Surrogate-model predictions

At the surrogate r2SCAN+rVV10 level, Cu(111) on C(110) (diamond structure) (remark: this method failed its lab check) shows a work of separation of 3.19 J/m².
At the surrogate r2SCAN+rVV10 level, Fm-3m Au(111) on Imma BaAg2(121) shows a work of separation of 1.91 J/m².
At the surrogate r2SCAN+rVV10 level, HoMg (100)/Rh (110) shows a work of separation of 4.83 J/m².
According to surrogate r2SCAN+rVV10, Fe (110) on top of N-terminated TaN (10−12) (tungsten carbide type) (remark: this method has passed no lab check, and failed one on pairs that react) has a work of separation of 3.15 J/m².
According to surrogate r2SCAN+rVV10, LaCd (100)/Co2AlSi2 (11-20) has a work of separation of 2.8 J/m².
At the surrogate r2SCAN+rVV10 level, I4/mmm TiH2(101) on Fd-3m LaMg2(111) shows a work of separation of 1.78 J/m².
According to surrogate r2SCAN+rVV10, SnSe2 (0001)/ZnSe (111)B has a work of separation of 0.43 J/m².
At the surrogate r2SCAN+rVV10 level, TmAu (110)/TiAl3 (001) shows a work of separation of 2.64 J/m².
According to surrogate r2SCAN+rVV10, Pd (110)/In2Ge2O7 (010) (remark: this method failed a lab check: work of separation) has a work of separation of 1.63 J/m².
According to surrogate r2SCAN+rVV10, YPt3 (111)/V3Sn (100) has a work of separation of 3.65 J/m².
According to surrogate r2SCAN+rVV10, P63/mmc CrSb(10-10) on Cmc21 HfGeTe4(010) (remark: this method failed a lab check: work of separation) has a work of separation of 0.7 J/m².
At the surrogate r2SCAN+rVV10 level, CrB4 (101)/Co2MnGa (110) shows a work of separation of 4.03 J/m².
According to surrogate r2SCAN+rVV10, I41md NbP(103) on Fd-3m LiGa(111) has a work of separation of 1.36 J/m².
According to surrogate r2SCAN+rVV10, SiTe2 (0001)/Si (100) (remark: this method failed a lab check: work of separation) has a work of separation of 1.17 J/m².
According to surrogate r2SCAN+rVV10, NbRh3 (111)/In6WO12 (0001) (remark: this method failed a lab check: work of separation) has a work of separation of 1.93 J/m².
According to surrogate r2SCAN+rVV10, Ti9Se2 (010)/Mo3Ge (100) has a work of separation of 3.27 J/m².
According to surrogate r2SCAN+rVV10, La (111) on top of TaN (001) (rock salt type) (remark: this method has passed no lab check, and failed one on pairs that react) has a work of separation of 2.36 J/m².
At the surrogate r2SCAN+rVV10 level, Pmmn Cu3Al(021) on I41/amd Mo2N(001) shows a work of separation of 2.85 J/m².
At the surrogate r2SCAN+rVV10 level, FeAl6 (001)/MgB2 (10-10) shows a work of separation of 3.41 J/m².
According to surrogate r2SCAN+rVV10, HfIr3 (100)/TaO2 (100) has a work of separation of 2.92 J/m².
According to surrogate r2SCAN+rVV10, IrO2 (101)/Pd (110) has a work of separation of 2.32 J/m².
At the surrogate r2SCAN+rVV10 level, Pnma BaI2(100) on Pbcn Rh2O3(100) shows a work of separation of 0.87 J/m².
At the surrogate r2SCAN+rVV10 level, Pnma TiSi(210) on P42/mnm MnF2(100) (remark: this method failed a lab check: work of separation) shows a work of separation of 1.06 J/m².
According to surrogate r2SCAN+rVV10, Ga (001)/OsP2 (010) (remark: this method failed a lab check: work of separation) has a work of separation of 1.77 J/m².
At the surrogate r2SCAN+rVV10 level, Sc2O2S (0001)/CaPtO3 (001) shows a work of separation of 1.05 J/m².
According to surrogate r2SCAN+rVV10, Sc5Ge3 (0001)/KPrTe2 (0001) (remark: this method failed a lab check: work of separation) has a work of separation of 0.66 J/m².
According to surrogate r2SCAN+rVV10, Fm-3m Co2FeAl(110) on R-3m Bi2Te3(0001) (remark: this method failed a lab check: work of separation) has a work of separation of 1.09 J/m².
According to surrogate r2SCAN+rVV10, MoGe2 (100)/LuPd (100) has a work of separation of 3.55 J/m².
According to surrogate r2SCAN+rVV10, FeAl6 (001)/PtSe2 (0001) has a work of separation of 0.91 J/m².
At the surrogate r2SCAN+rVV10 level, I-42d MgGeP2(110) on C2/m HgCdO2(100) shows a work of separation of 1.5 J/m².
According to surrogate r2SCAN+rVV10, CuPN2 (101)/GaO2H (100) has a work of separation of 0.72 J/m².
At the surrogate r2SCAN+rVV10 level, P4/nmm LaCuOS(102) on Pnma GeSe(100) shows a work of separation of 0.69 J/m².